Estimated by a model fitted to DFT

At the ML-estimated r2SCAN+rVV10 level, CoGa(110) on top of PtSb(10-11) shows an ideal work of separation (W_sep) of 2.27 J/m^2. At the ML-estimated r2SCAN+rVV10 level, C2/m TaSb2(20-1) on P-62m TaN(11-20) shows an ideal work of separation (W_sep) of 0.75 J/m^2. At the ML-estimated r2SCAN+rVV10 level, Zr3AlN(010) on top of FeAl6(001) shows an ideal work of separation (W_sep) of 3.69 J/m^2. At the ML-estimated r2SCAN+rVV10 level, SrZn2P2(10-11) on top of NaLuS2(10-14) shows an ideal work of separation (W_sep) of 0.89 J/m^2. According to ML-estimated r2SCAN+rVV10, NdB6(111) on top of Sr2Nb5O9(001) has an ideal work of separation (W_sep) of 1.22 J/m^2. At the ML-estimated r2SCAN+rVV10 level, LuPd(111) on top of HfS2(0001) (remark: this method failed a lab check: work of separation) shows an ideal work of separation (W_sep) of 1.49 J/m^2. According to ML-estimated r2SCAN+rVV10, hexagonal YSi2(10-10) on top of MoN(10-10) has an ideal work of separation (W_sep) of 2.69 J/m^2. According to ML-estimated r2SCAN+rVV10, VRh3(110) on top of RuSb2(110) (remark: this method failed a lab check: work of separation) has an ideal work of separation (W_sep) of 3.01 J/m^2. According to ML-estimated r2SCAN+rVV10, Cr2AlC(10-10) on top of YSb(100) has an ideal work of separation (W_sep) of 1.33 J/m^2. At the ML-estimated r2SCAN+rVV10 level, P4/nmm BiOF(001) on P4/nmm CaHCl(001) shows an ideal work of separation (W_sep) of 0.55 J/m^2. According to ML-estimated r2SCAN+rVV10, SrZnO2(001) on top of LaSF(101) has an ideal work of separation (W_sep) of 1.83 J/m^2. At the ML-estimated r2SCAN+rVV10 level, HfS2(0001) on top of LiO(0001) shows an ideal work of separation (W_sep) of 0.55 J/m^2. At the ML-estimated r2SCAN+rVV10 level, MoP(10-11) on top of TaNi3(001) shows an ideal work of separation (W_sep) of 4.67 J/m^2. At the ML-estimated r2SCAN+rVV10 level, the Nb(110)/anti-anatase-type Mo2N(100) interface (remark: this method has passed no lab check, and failed one on pairs that react) shows a separation work of 4.1 J/m^2. According to ML-estimated r2SCAN+rVV10, YPt3(111) on top of NiCl2(0001) (remark: this method failed a lab check: work of separation) has an ideal work of separation (W_sep) of 0.6 J/m^2. At the ML-estimated r2SCAN+rVV10 level, the Al(001)/WSi-terminated W5Si3-type W5Si3(110) interface (remark: this method has passed no lab check, and failed one on pairs that react) shows a separation work of 3.68 J/m^2. At the ML-estimated r2SCAN+rVV10 level, TiAlN2(001) [rock salt (100)] on top of WB2(10-12) shows an ideal work of separation (W_sep) of 3.48 J/m^2. At the ML-estimated r2SCAN+rVV10 level, P3221 CaIr2P2(10-10) on C2/m HgCdO2(11-1) shows an ideal work of separation (W_sep) of 1.5 J/m^2. At the ML-estimated r2SCAN+rVV10 level, RuO2(100) on top of YPo(100) shows an ideal work of separation (W_sep) of 3.01 J/m^2. At the ML-estimated r2SCAN+rVV10 level, Fm-3m HoN(100) on Fm-3m K2PtCl6(100) shows an ideal work of separation (W_sep) of 0.38 J/m^2. According to ML-estimated r2SCAN+rVV10, ThN(100) on top of Nb(100) has an ideal work of separation (W_sep) of 2.86 J/m^2. According to ML-estimated r2SCAN+rVV10, the Ga(010)/CuAl2-type Ta2Si(101) interface (remark: this method has passed no lab check, and failed one on pairs that react) has a separation work of 3.06 J/m^2. According to ML-estimated r2SCAN+rVV10, Pt(001) on SrVO3(110) (cubic perovskite structure) (remark: this method has passed no lab check, and failed one on pairs that react) has a separation work of 1.47 J/m^2. At the ML-estimated r2SCAN+rVV10 level, the Sn(100)/Si3N4(10−10) (β-silicon nitride type) interface (remark: this method failed its lab check) shows a separation work of 1.04 J/m^2. According to ML-estimated r2SCAN+rVV10, TaC(100) on top of PtSb(10-11) has an ideal work of separation (W_sep) of 2.01 J/m^2. According to ML-estimated r2SCAN+rVV10, Mo2GaC(0001) on top of BaMg2P2(0001) (remark: this method failed a lab check: work of separation) has an ideal work of separation (W_sep) of 2.22 J/m^2. At the ML-estimated r2SCAN+rVV10 level, TmAu(100) on top of tetragonal MoO2(001) shows an ideal work of separation (W_sep) of 3.63 J/m^2. According to ML-estimated r2SCAN+rVV10, Pmmn TaNi3(001) on Pmmn RuB2(110) has an ideal work of separation (W_sep) of 4.46 J/m^2. According to ML-estimated r2SCAN+rVV10, Ti3AlN(100) on top of MgAl2C2(0001) (remark: this method failed a lab check: work of separation) has an ideal work of separation (W_sep) of 2.15 J/m^2. According to ML-estimated r2SCAN+rVV10, Cmcm NbB(010) on Fm-3m TiN(100) has an ideal work of separation (W_sep) of 2.57 J/m^2. According to ML-estimated r2SCAN+rVV10, P6/mmm NbB2(11-20) on Pcca BiGaO3(010) (remark: this method failed a lab check: work of separation) has an ideal work of separation (W_sep) of 0.82 J/m^2. At the ML-estimated r2SCAN+rVV10 level, Si(111) on top of TlSbTe2(0001) shows an ideal work of separation (W_sep) of 0.74 J/m^2.